Estimated by a model fitted to DFT

Compound  Space group  Case  Theory  Remark  Result
cubic diamond (C)  -  complex of the Te_C substitutional defect and As substituting for C at nearest-neighbour separation  ML-estimated HSE06  -  binding energy associated with As_C(+1) + Te_C(0) → As_C–Te_C(+1) -0.43 eV
In0.5Ga0.5As, with In and Ga in alternate (001) planes (the real alloy is mostly random)  -  C-on-In substitution paired with the F-on-As substitution at nearest-neighbour distance  estimated HSE06  -  binding energy for all-neutral constituents 1.31 eV
bulk 2H-WSe2  -  nearest-neighbour configuration of the Ge-on-W substitution and P at a site normally held by Se  surrogate HSE06  -  binding energy (positive if they attract) (Ge_W(0) + P_Se(0) → Ge_W–P_Se(0)) 0.16 eV
diamond-cubic Ge  Fd-3m  vacancy of Ge next to interstitial N  ML-HSE06  -  pair binding energy at total charge -2 1.97 eV
monoclinic HfO2  P21/c  1NN complex of Ba at a site normally held by Hf with interstitial N  ML-estimated HSE06  shallow levels aren't counted  position of the +3/+1 level above the VBM 0.85 eV
silicon  -  interstitial Fe next to interstitial Na  ML-estimated HSE06  shallow levels aren't counted  +2/+1 level below the conduction band minimum 0.81 eV
bulk hexagonal BN  -  substitutional Be on the B sublattice next to a F interstitial  ML-estimated HSE06  shallow levels aren't counted  (0/-2) level measured from the valence band maximum 2.7 eV
BAs  -  Sb_i carrying total charge +3, zinc-blende  estimated r2SCAN  -  migration barrier 2.68 eV
monoclinic ZrO2  P21/c  C_O-K_i pair  estimated HSE06  shallow levels aren't counted  E_C − ε(+5/+4) 2.54 eV
β-Si3N4  P63/m  C_N-C_N pair  ML-HSE06  shallow levels aren't counted  +1/0 level below the conduction band minimum 4.78 eV
wurtzite AlN  -  Na_Al substitutional defect directly beside the C_N substitutional defect  estimated HSE06  -  binding energy with pair and constituents neutral 1.21 eV
zinc-blende ZnTe  -  P interstitial in the -1 charge state  ML-predicted r2SCAN  -  migration enthalpy 0.62 eV
4H-SiC  P63mc  nearest-neighbour pair of Ni on the C sublattice and one B atom in place of a host Si atom  ML-predicted HSE06  -  binding energy of the 0 complex 2 eV
θ-Al2O3  -  Ru interstitial carrying total charge +2  surrogate r2SCAN  -  activation energy for migration 1.24 eV
bixbyite Y2O3  -  Te at an O site next to a Zn_Y substitution  ML-HSE06  -  charge-conserving binding energy for Te_O(+2) + Zn_Y(-1) → Te_O–Zn_Y(+1) 2.55 eV
SiGe  -  Cr on interstitial sites with charge +2, ordered zinc-blende  ML-HSE06  -  hopping barrier for long-range diffusion 0.83 eV
bixbyite In2O3  -  first-neighbour pair formed by interstitial Li and Nb on the In sublattice  estimated HSE06  -  E_B (neutral) -0.61 eV
alpha-quartz SiO2  P3221  Li interstitial with the Cu_Si substitutional defect as its nearest neighbour  estimated HSE06  -  fixed-charge binding energy for Cu_Si(-1) + Li_i(+1) → Cu_Si–Li_i(0) 1.91 eV
wurtzite ZnO  P63mc  Re in place of one Zn atom beside an Ag_Zn substitution  ML-predicted HSE06  shallow levels aren't counted  transition level for +1/0 relative to the VBM 2.37 eV
rutile GeO2  -  C substituting for O paired with a Zn atom occupying a Ge site  ML-predicted HSE06  shallow levels aren't counted  transition level above valence band (+4/+2) 1.3 eV
rock-salt MgO  -  nearest-neighbor pair of a vacant O site and F at an O site  ML-predicted HSE06  shallow levels aren't counted  transition level above valence band (+2/+1) 3.3 eV
wurtzite BeO  P63mc  La_Be-Na_i complex  estimated HSE06  shallow levels aren't counted  transition level above valence band (0/-2) 8.98 eV
YOF  -  Hf_Y + V_Y complex in the -2 charge state, rhombohedral  surrogate r2SCAN  -  rate-limiting migration barrier 3.32 eV
wurtzite GaN  -  nearest-neighbor pair of fluorine at a nitrogen site and a C_N substitution  estimated HSE06  shallow levels aren't counted  location of ε(+1/-1) above the valence band edge 3.03 eV